Estimates, from a fitted model

# ML-estimated thermal conductivity λ [W/(m K)]; ML-estimated formation enthalpy [eV/atom]; ML-estimated hardness [gigapascals]; ML-estimated volume per atom [Å³]
Ca0.85Cu0.15F2 (calcium copper fluoride) is 3.42 -3.9 3.5 13.0
CuSb2Sn5 is 21.1 -0.05 1.8 26
YbAs3Pt5 is 7.6 -0.65 4.7 16.9
Rb2PdBr5.52I0.48 is 0.56 -1.1 0.8 33
As2Gd2O13SSi2 is 2.76 -2.6 6.5 13.0
VNiSb (vanadium nickel antimonide) is 5.1 -0.26 5.2 16.6
Zn0.88Mg0.12Se (zinc magnesium selenide) is 4.88 -0.9 1.6 23
Mg2Ge0.86Si0.14 (Fm-3m) is 3.96 -0.34 5.2 22
Sb2Ag (P21/c) is 15.8 0.01 2.0 25
KY(MoO4)2 (C2/c) is 3.07 -2.6 3.7 14.0
In0.22Ga0.78P (indium gallium phosphide) is 20.0 -0.48 7.6 21
P2Au (P21/c) is 2.72 -0.13 5.1 18.6
Na0.1Li0.9VO3 (sodium lithium vanadium oxide) is 2.45 -2.4 3.4 12.1
Cu3SbS3.79Se0.21 is 2.61 -0.30 2.4 19.8
CuCr0.96Sn1.04S4 (copper chromium tin sulfide) is 1.27 -0.65 3.5 18.9
Cs2Fe3Se4 (cesium iron selenide) is 1.36 -0.8 1.4 28
V0.21Mo0.79S2 (R3m) is 17.6 -1.0 5.6 17.3
Yb-Y-Bi compound Yb3.68Y0.32Bi3 is 1.06 -1.0 1.7 32
Co4Fe2GeSe10 is 1.70 -0.41 3.9 18.1
B2GeO5 (Pnnm, orthorhombic) is 6.8 -2.4 12 10.9
PS2Tl (P21/c, monoclinic) is 1.14 -0.33 0.52 25
SbSe4Ta2 is 2.25 -0.74 4.2 22
LiY0.94Er0.06F4 (I41/a) is 5.2 -4.1 2.7 12.0
CaC2CuO6 (R-3) is 4.12 -1.9 4.3 10.8
Pr2Y2Er2Si6O21 is 2.39 -3.6 8 13.1
Ce8Pt18P11 (cerium platinum phosphide) is 4.13 -1.1 5.2 17.8
KAg5Se3 (potassium silver selenide) is 0.250 -0.37 0.56 23
Tl0.1Ag0.9BiTe2 (thallium silver bismuth telluride) is 0.501 -0.21 0.63 30
SmEuS3 (samarium europium sulfide) is 1.58 -2.3 2.8 23
Li2YbDyCl8 (lithium ytterbium dysprosium chloride) (I41/a, tetragonal) is 1.12 -2.4 1.3 23
La14Zr2Cr2O31 (lanthanum zirconium chromium oxide) is 1.70 -3.5 7.1 15.7
FeGeTe3 is 1.66 -0.18 1.8 27